| crystal | space group | system | theory | remark | result |
|---|---|---|---|---|---|
| La2Pt2Y | Immm, orthorhombic | (001)-oriented surface | ML-DFT-r2SCAN | - | surface energy σ 0.88 J m-2 |
| R-3c Zr3O(0001) on R-3 Y6WO12(11-20) | - | - | ML-r²SCAN+rVV10 with HSE06 band edges | this method failed a lab check | n-type Schottky barrier height 0.42 eV |